Estimated by a model fitted to DFT

Task: estimate the estimated HSE06 result for a nearest-neighbor pair of Cl in place of one N atom and a Ba atom occupying a Ga site in wurtzite GaN (P63mc) (remark: shallow levels aren't counted).
Answer: transition level above valence band (+2/+1) 0.29 eV

Task: estimate the estimated HSE06 result for the Sr_Si-H_i pair in orthorhombic Si2N2O (remark: shallow levels aren't counted).
Answer: transition level above valence band (0/-1) 1.75 eV

Q: What does ML-HSE06 give for the nearest-neighbour pair of one Mg atom in place of a host Hf atom and an interstitial F atom in HfZrO4 (Pc) (an ordered alloy)?
A: The binding energy at E_F = the conduction band's bottom is 0.08 eV.

Q: What does ML-estimated HSE06 give for the 1NN complex of the N interstitial with the V_Si defect in diamond cubic Si (Fd-3m)?
A: The binding energy of the complex formed via v_Si(0) + N_i(+1) → v_Si–N_i(+1) is 2.62 eV.

Q: What does estimated HSE06 give for substitutional Sr on the Zn sublattice beside substitutional P on the O sublattice in crystalline InGaZnO4, with Ga and Zn ordered in rows?
A: The binding energy of the +1 complex is 0.3 eV.

Task: estimate the ML-predicted HSE06 result for a complex of F on the O sublattice and the K_Sc substitutional defect at nearest-neighbour separation in cubic Sc2O3 (Ia-3).
Answer: binding energy (positive if they attract) (F_O(+1) + K_Sc(+1) → F_O–K_Sc(+2)) 0.53 eV

Q: What does ML-estimated HSE06 give for the F interstitial and Bi at a site normally held by C side by side in cubic diamond (C)?
A: The fixed-charge binding energy (q = 0) is 1.82 eV.

Q: What does estimated HSE06 give for Si on the Y site beside Cd substituting for Y in bixbyite Y2O3?
A: The binding energy associated with Cd_Y(-3) + Si_Y(-1) → Cd_Y–Si_Y(-4) is 0.11 eV.

Q: What does ML-HSE06 give for the nearest-neighbour configuration of the Mo-on-In substitution and the Ti-on-In substitution in bixbyite In2O3 (remark: shallow levels aren't counted)?
A: The +4/+3 ionization level above the VBM is 1.4 eV.

Q: What does ML-estimated HSE06 give for niobium in place of one molybdenum atom paired with a lithium atom at an interstitial site in bulk 2H-MoS2?
A: The binding energy (positive if they attract) (Fermi level at the conduction band's bottom) is 0.37 eV.

Q: What does ML-HSE06 give for the Cl_O-C_i pair in θ-Al2O3 (remark: shallow levels aren't counted)?
A: The +1/0 charge-state transition energy above the VBM is 3.99 eV.

Task: estimate the ML-estimated HSE06 result for the As_B-C_B complex in h-BN.
Answer: stabilization energy of the pair in As_B(0) + C_B(0) → As_B–C_B(0) 0.42 eV

Q: What does surrogate HSE06 give for C at a site normally held by Sn and one Li atom in place of a host Sn atom side by side in tetragonal SnO?
A: The binding energy (attraction positive) for C_Sn(+2) + Li_Sn(-1) → C_Sn–Li_Sn(+1) is 0.88 eV.

Q: What does ML-predicted HSE06 give for interstitial hydrogen beside substitutional silicon on the tellurium sublattice in zinc-blende ZnTe?
A: The binding energy (positive if they attract) (Si_Te(0) + H_i(+1) → Si_Te–H_i(+1)) is 1.02 eV.

Q: What does ML-estimated HSE06 give for a complex of Ga replacing an Al atom and Sn replacing an Al atom in wurtzite AlN (P63mc)?
A: The fixed-charge binding energy for Ga_Al(0) + Sn_Al(+1) → Ga_Al–Sn_Al(+1) is 0 eV.

Q: What does estimated HSE06 give for the 1NN complex of the Sc-on-Ce substitution with the V_Ce defect in fluorite CeO2 (remark: shallow levels aren't counted)?
A: The ε(-3/-5) referenced to the valence band edge is 1.85 eV.

Q: What does surrogate HSE06 give for Te_i, q = 0 in WS2 (bulk 2H)?
A: The activation energy for migration is 1.17 eV.

Q: What does estimated HSE06 give for a single K interstitial next to Fe substituting for Hf in HfO2 (Pca21)?
A: The binding energy with the Fermi level at the host's own trapped hole's level is 0.16 eV.

Q: What does ML-predicted HSE06 give for Na on the Ca sublattice in the first coordination shell of one Ga atom in place of a host Ca atom in fluorite CaF2 (remark: shallow levels aren't counted)?
A: The transition level below conduction band (+1/0) is 8.49 eV.

Task: estimate the ML-estimated HSE06 result for Ge interstitial carrying total charge +4 in Si3N4 (P63/m) (β-phase).
Answer: migration barrier 0.42 eV

Q: What does surrogate HSE06 give for substitutional Ca on the Ge site paired with one Sn atom in place of a host Ge atom at nearest-neighbour distance in germanium?
A: The binding energy of the pair in charge state -2 is -0.14 eV.

Task: estimate the ML-HSE06 result for diffusing Cr interstitials in charge state +3 in WSe2 (bulk 2H).
Answer: migration barrier 1.32 eV

Q: What does estimated HSE06 give for the K_Si-N_i complex in 4H-SiC (P63mc)?
A: The neutral-state association energy is 2.15 eV.

Q: What does ML-HSE06 give for Zn on Sn's site next to interstitial Fe in rutile SnO2 (P42/mnm) (remark: shallow levels aren't counted)?
A: The location of ε(+2/+1) above the valence band edge is 0.32 eV.

Task: estimate the ML-predicted r2SCAN result for Zr atom at an interstitial site, q = +1 in zinc-blende ZnS.
Answer: rate-limiting migration barrier 1.27 eV

Q: What does surrogate HSE06 give for the Zr interstitial and one Sn atom in place of a host Zr atom side by side in monoclinic ZrO2?
A: The pair binding energy (Sn_Zr(-2) + Zr_i(0) → Sn_Zr–Zr_i(-2)) is 0.98 eV.

Q: What does ML-HSE06 give for the +1 state of diffusing P interstitials in HfSiO4 (zircon-type)?
A: The migration enthalpy is 1.14 eV.

Q: What does surrogate r2SCAN give for the Ca_Ti-V_Ti pair in charge state -6 in TiO2 (rutile)?
A: The migration energy is 1.9 eV.

Q: What does ML-HSE06 give for a complex of N on the O site and a C interstitial in beta-Ga2O3 (C2/m)?
A: The association energy for N_O(0) + C_i(+2) → N_O–C_i(+2) is 1 eV.

Task: estimate the estimated HSE06 result for B substituting for In paired with C in place of one P atom in cubic InP (F-43m) (remark: shallow levels aren't counted).
Answer: +2/-1 level relative to the VBM 0.04 eV

Q: What does ML-predicted HSE06 give for a complex of Sn on the Si sublattice and F at a site normally held by O at nearest-neighbour separation in ZrSiO4 (I41/amd) (remark: shallow levels aren't counted)?
A: The thermodynamic charge transition level (-1/-3) from the valence band is 6.23 eV.

Q: What does estimated r2SCAN give for the Mn_Mg-V_Mg pair with charge 0 in rock-salt MgO?
A: The kinetic barrier to long-range diffusion is 2.58 eV.